Task: estimate the ML-r2SCAN+U result for uranium nickel oxide (UNiO3) (space group C2/m) (at 300 K).
Answer: phononic thermal diffusivity 2.00 mm²/s

Task: estimate the ML-r2SCAN+rVV10 result for K2Se (space group Fm-3m) (at 300 K).
Answer: phononic thermal diffusivity 3.17 mm²/s

Q: What does ML-r2SCAN+rVV10 give for WGeSe2S2 (space group P-3m1) (at 300 K)?
A: The phononic thermal diffusivity is 17.9 mm²/s.

Q: What does ML-DFT (r2SCAN) give for NaGeAs2Se3 (space group P-1) (at 300 K)?
A: The phononic thermal diffusivity is 0.59 mm²/s.

Task: estimate the ML-r2SCAN+U result for Mn2CrSbO6 (space group R32) (at 300 K).
Answer: phononic thermal diffusivity 2.46 mm²/s

Q: What does ML-r2SCAN+U give for BaCr2VO6 (space group Cmc21) (at 300 K)?
A: The phononic thermal diffusivity is 2.15 mm²/s.

Task: estimate the ML-r2SCAN+U result for Sr2Al3VCr2MoO14 (space group Imma) (at 300 K).
Answer: phononic thermal diffusivity 1.95 mm²/s

Q: What does ML-DFT (r2SCAN) give for barium strontium vanadium oxide (BaSrV2O7) (space group Pnma) (at 300 K)?
A: The phononic thermal diffusivity is 0.42 mm²/s.

Q: What does ML-r2SCAN+U give for magnesium manganese oxide (Mg2Mn3O8) (space group P6_3mc) (at 300 K)?
A: The phononic thermal diffusivity is 7.3 mm²/s.

Task: estimate the ML-r2SCAN+U result for copper nickel oxide (CuNiO2) (space group C2/m) (at 300 K).
Answer: phononic thermal diffusivity 8.9 mm²/s

Task: estimate the ML-r2SCAN+rVV10 result for Ag3TaPo2S2 (space group Cmm2) (at 300 K).
Answer: phononic thermal diffusivity 0.94 mm²/s

Q: What does ML-r2SCAN+rVV10 give for francium yttrium bromide (Fr3Y2Br9) (space group R-3c) (at 300 K)?
A: The phononic thermal diffusivity is 0.287 mm²/s.

Q: What does ML-r2SCAN+U give for Ra3NiSb2O9 (space group P6_3/mmc) (at 300 K)?
A: The phononic thermal diffusivity is 1.09 mm²/s.

Q: What does ML-DFT (r2SCAN) give for V2O5 (space group Cmcm) (at 300 K)?
A: The phononic thermal diffusivity is 2.31 mm²/s.

Q: What does ML-r2SCAN+U give for Sr7Ca2Mn3V2O20 (space group C2/m) (at 300 K)?
A: The phononic thermal diffusivity is 0.80 mm²/s.

Q: What does ML-DFT (r2SCAN) give for rhodium uranium sulfide (Rh2US6) (space group P2_1) (at 300 K)?
A: The phononic thermal diffusivity is 3.32 mm²/s.

Q: What does ML-DFT (r2SCAN) give for Sr2AlOsO6 (space group I4/m) (at 300 K)?
A: The phononic thermal diffusivity is 1.83 mm²/s.

Task: estimate the ML-DFT (r2SCAN) result for ZnB2Te4 (space group I-4) (at 300 K).
Answer: phononic thermal diffusivity 6.3 mm²/s

Task: estimate the ML-DFT (r2SCAN) result for Sb2O5 (space group Cmcm) (at 300 K).
Answer: phononic thermal diffusivity 6.6 mm²/s

Task: estimate the ML-r2SCAN+rVV10 result for La3AsS3 (space group R3c) (at 300 K).
Answer: phononic thermal diffusivity 1.38 mm²/s

Task: estimate the ML-DFT (r2SCAN) result for Co3O2F2 (space group P2_1/c) (at 300 K).
Answer: phononic thermal diffusivity 2.07 mm²/s

Task: estimate the ML-DFT (r2SCAN) result for AlHf2F11 (space group Ibam) (at 300 K).
Answer: phononic thermal diffusivity 0.76 mm²/s

Q: What does ML-r2SCAN+rVV10 give for RbSr4Po3O (space group I4/mcm) (at 300 K)?
A: The phononic thermal diffusivity is 1.30 mm²/s.

Task: estimate the ML-DFT (r2SCAN) result for cadmium aluminum selenide (CdAl2Se4) (space group I-4) (at 300 K).
Answer: phononic thermal diffusivity 3.28 mm²/s

Q: What does ML-r2SCAN+U give for BiCrSbO6 (space group P4_2nm) (at 300 K)?
A: The phononic thermal diffusivity is 3.40 mm²/s.

Task: estimate the ML-r2SCAN+rVV10 result for AgIn3Sb2Se2 (space group P-4m2) (at 300 K).
Answer: phononic thermal diffusivity 1.30 mm²/s

Q: What does ML-r2SCAN+rVV10 give for CaTm2W2Se4S8 (space group Pnma) (at 300 K)?
A: The phononic thermal diffusivity is 0.76 mm²/s.

Q: What does ML-r2SCAN+rVV10 give for PbHfS3 (space group Pnma) (at 300 K)?
A: The phononic thermal diffusivity is 0.94 mm²/s.

Task: estimate the ML-r2SCAN+rVV10 result for strontium bismuth cerium sulfide (SrBi2CeS6) (space group R3) (at 300 K).
Answer: phononic thermal diffusivity 0.80 mm²/s

Task: estimate the ML-r2SCAN+rVV10 result for PbZrS3 (space group Pnma) (at 300 K).
Answer: phononic thermal diffusivity 0.80 mm²/s

Q: What does ML-DFT (r2SCAN) give for zirconium aluminum bismuth oxide (ZrAlBiO5) (space group C2/m) (at 300 K)?
A: The phononic thermal diffusivity is 1.46 mm²/s.

Task: estimate the ML-r2SCAN+U result for SrNi2Ge2O7 (space group I4/mmm) (at 300 K).
Answer: phononic thermal diffusivity 1.44 mm²/s